Estimated by a model fitted to DFT

* Si2N2O (disilicon dinitride oxide) [Cmc21, orthorhombic], vanadium interstitial migration, orthorhombic, +1 charge state: ML-predicted DFT-r2SCAN migration barrier 0.52 eV
* AlAs (aluminium arsenide) [F-43m, cubic], N interstitial migration, zinc-blende, -3 charge state: estimated DFT-HSE06 migration barrier 1.58 eV